Estimates for ideal, clean interfaces

PdCu3 (100)/Cu (111) was studied in ML-estimated r2SCAN+rVV10, where its work of separation equals 3.44 J/m².